Values estimated by a neural network for known or invented materials.

crystal; symmetry; case; method; swap energy ΔE_swap for two nearby atoms [eV]
tetragonal La5PtZn4 intermetallic; P4/mmm; La and Zn on each other's sites, charge: 0; ML-r²SCAN; 1.8
C5H13N3O5; P21; H and N on each other's sites, charge: 0; ML-r²SCAN; 0.9
tetragonal zirconium indium sulfide ZrInS2; I-42d; Zr and In on each other's sites, charge: 0; ML-r²SCAN; 2.1
tetragonal Fe3CoPd12 intermetallic; P4/mmm; Co and Pd on each other's sites, charge: 0; ML-r²SCAN; 0.1
Cu2YO4; I41/a; Cu and Y on each other's sites, charge: 0; ML-r²SCAN; 3.7
SnPt3; Pm-3m; Sn and Pt on each other's sites, charge: 0; ML-r²SCAN; 2.1
orthorhombic lead oxide PbO; Pmc21; Pb and O on each other's sites, charge: 0; ML-r²SCAN; 6.1
monoclinic lead protactinium sulfide Pb3Pa2S8; C2/m; Pa and Pb on each other's sites, charge: 0; ML-r2SCAN+rVV10; 0.0
monoclinic nickel vanadium sulfide Ni2V2S7; P21/c; Ni and V on each other's sites, charge: 0; ML-r2SCAN+U; 1.6
monoclinic ordered Mg0.125Hg0.875O; Cm; Mg and Hg on each other's sites, charge: 0; ML-r²SCAN; 0.0
trigonal SrSb2O6; P-31m; Sb and Sr on each other's sites, charge: 0; ML-r²SCAN; 7.8
monoclinic La3Pd3Ga intermetallic; C2/m; Pd and La on each other's sites, charge: 0; ML-r²SCAN; 2.5
monoclinic La2ZrSnGe2Te9; P21/c; Sn and Zr on each other's sites, charge: 0; ML-r²SCAN; 0.6
cubic calcium cobalt oxide Ca3CoO4; I-43m; Co and Ca on each other's sites, charge: 0; ML-r²SCAN; 1.3
tetragonal Ba2CaBN3; P4/mmm; Ca and Ba on each other's sites, charge: 0; ML-r²SCAN; 0.0
hexagonal MoTeSe; P-6m2; Mo and Te on each other's sites, charge: 0; ML-r2SCAN+rVV10; 6.4
hexagonal strontium silver phosphide SrAgP; P-62m; Ag and Sr on each other's sites, charge: 0; ML-r²SCAN; 2.4
Mg4Ni9Ge6; C2; Mg and Ge on each other's sites, charge: 0; ML-r²SCAN; 0.8
orthorhombic uranium rhodium germanide URhGe2; Immm; Rh and U on each other's sites, charge: 0; ML-r²SCAN; 2.8
orthorhombic strontium zinc antimonide Sr2ZnSb2; Cmc21; Zn and Sr on each other's sites, charge: 0; ML-r2SCAN+rVV10; 2.6
trigonal ZnGeO3; P3112; Ge and Zn on each other's sites, charge: 0; ML-r²SCAN; 1.5
tetragonal calcium palladium antimonide CaPd2Sb2; I4/mmm; Pd and Sb on each other's sites, charge: 0; ML-r²SCAN; 1.8
tetragonal Ni7SbP2; I4/mmm; Sb and Ni on each other's sites, charge: 0; ML-r²SCAN; 2.8
monoclinic Sc(SeO4)F; C2/m; F and O on each other's sites, charge: 0; ML-r²SCAN; 2.8
CuNb2O6; P42/mnm; Nb and Cu on each other's sites, charge: 0; ML-r²SCAN; 1.0
orthorhombic barium lanthanum sulfide BaLa2S4; Pnma; Ba and La on each other's sites, charge: 0; ML-r2SCAN+rVV10; 1.2
monoclinic Ce11Cr2Sn10 intermetallic; C2/m; Cr and Ce on each other's sites, charge: 0; ML-r²SCAN; 1.8
CoBi; P63/mmc; Bi and Co on each other's sites, charge: 0; ML-r²SCAN; 3.2
perovskite CaHfS3; -; Hf and Ca on each other's sites, charge: 0; ML-r²SCAN; 1.8
Sr4HfTiGe2O12; P3221; Ti and Hf on each other's sites, charge: 0; ML-r²SCAN; -0.1
hexagonal titanium nickel phosphide TiNiP; P-62m; Ni and Ti on each other's sites, charge: 0; ML-r²SCAN; 2.0
ZnTa2O6; Pbcn; Ta and Zn on each other's sites, charge: 0; ML-r²SCAN; 1.0